ML-r2SCAN+rVV10 predicts that C₁₆H₁₃Br₆N₅O (#1) has a hole effective mass m_h* of 8 m0.

ML-r²SCAN predicts that Al2 C3 Fe18 Ge8 Lu6 (#123) has an estimated band gap of 0.0 eV.

ML-r²SCAN predicts that Al3 Co2 F1 (#65) has a G-modulus of 72 GPa.

ML-HSE06 + spin-orbit coupling gives the Ga₀.₁₂₅Al₀.₈₇₅P/AlP₀.₅As₀.₅ interface, coherently strained to (001)-oriented AlAs₀.₅P₀.₅ (remark: this method failed a lab check) a VBM of Al₀.₈₇₅Ga₀.₁₂₅P relative to AlAs₀.₅P₀.₅ of -0.1 eV.

ML-r2SCAN+rVV10 predicts that a bilayer of ZrSeS (remark: this method failed a lab check) has a work of separation W_sep of 0.28 J/m^2.

ML-r2SCAN+rVV10 predicts that hexagonal Mg (0001)/orthorhombic BaSi₂O₅ (100) (remark: this method failed a lab check) has a W_sep of 0.3 J/m^2.

ML-r²SCAN predicts that Ga2 Mg5 Si1 (#55) has a ħω_p of 5.5 eV.

ML-r2SCAN+rVV10 with HSE06 band edges gives tetragonal InGaSb₂ (100) [zincblende (110)] with a monoclinic TaTe₂ (20-1) overlayer (remark: this method failed a lab check) an n-type SBH of 0.2 eV.

ML-r²SCAN gives Li6 Mg2 S7 (#2) a hole effective mass m_h* of 1.6 m0.

ML-HSE06+D3 predicts that Ga1 In1 S6 Sc2 (#160) has a ΔH_f of -1.4 eV atom⁻¹.

ML-r2SCAN+rVV10 predicts that a bilayer of Ag₂Cl(OH)₃ (remark: this method failed a lab check) has a work of separation W_sep of 0.54 J/m^2.

ML-r2SCAN+rVV10 with HSE06 band edges predicts that an orthorhombic GeS (001)/tetragonal CuBSe₂ (101) junction has a VBM of GeS relative to CuBSe₂ of -0.2 eV.

ML-r2SCAN+rVV10 predicts that Aea2 Si2CN4(100) on Pnma Ni2Si(001) (remark: this method failed a lab check) has a W_sep of 1.8 J/m^2.

ML-r²SCAN gives O6 Pt1 Sr2 Ti1 (#14) a ΔH_f of -2.6 eV atom⁻¹.

ML-r2SCAN+rVV10 predicts that Ag1 Ta4 Te8 (#166) has a ħω_p of 2.3 eV.

ML-r²SCAN predicts that the (211) surface of TiWB4 (Pbam) has a surface energy γ of 2.4 J/m^2.

ML-r²SCAN gives Fe2 Ru2 Y7 (#44) a ΔH_f of -0.1 eV atom⁻¹.

ML-r²SCAN predicts that a (230) slab of Mn1 O5 Re1 (#14) (from the bulk band edges) has an IP of 7.3 eV.

ML-r2SCAN and r2SCAN+rVV10 predicts that Ge7 Sn1 Te8 (#160) has an ε(0) of 91.

ML-r²SCAN predicts that a neutral vacant rhodium site in B6 Rh12 Y1 (#166) (rhodium-rich environment) has a defect formation enthalpy ΔH_f of 1.6 eV.

ML-r2SCAN+rVV10 predicts that P41212 SiO2(101) on Pnna GeAsSe(001) (remark: this method failed a lab check) has a W_sep of 0.7 J/m^2.

ML-GGA-PBEsol gives a (105) slab of Cu2 P2 Sr1 (#139) an E_vac − E_F of 3.4 eV.

ML-r2SCAN+rVV10 predicts that La1 Pb4 Se6 Tl1 (#141) has an incompressibility of 51 GPa.

ML-r²SCAN predicts that the (100) surface of LaSc2Ga3 (P4/mmm) has an E_vac − E_F of 3.7 eV.

ML-r2SCAN+rVV10 gives Ba2 Se4 Si1 (#62) (at T = 300 K) a κ_L (isotopically pure) of 0.4 W/m·K.

an ML model of the study of adsorption in HSE06+D4 (starting from r2SCAN's structures) gives the (120) surface of BaMo3S6 (Amm2) a sulfur adsorption energy E_ads at the HSE06-D4 level of -0.7 eV.

ML-r²SCAN predicts that amorphous Ni85Y15 oxide (remark: a learned potential made the glass) has a static k value of 14.

ML-HSE predicts that As4 Ba4 Cu1 Rb3 S12 (#2) has an estimated band gap of 2.6 eV.

ML-r2SCAN+rVV10 gives a bilayer of CrOBr (remark: this method failed a lab check) a work of separation W_sep of 0.25 J/m^2.

ML-r²SCAN predicts that Cu3 O7 Ti2 (#36) has an ε(0) of 50.

ML-r²SCAN predicts that a NbRh contact to Ga₂AsSb (110) has an interface energy of 0.4 J/m^2.

ML-r2SCAN with HSE06's shift gives amorphous Si75Zr25 oxynitride with 51% N (remark: a learned potential made the glass; this method failed a lab check) an estimated Tauc-plot optical bandgap of 3.7 eV.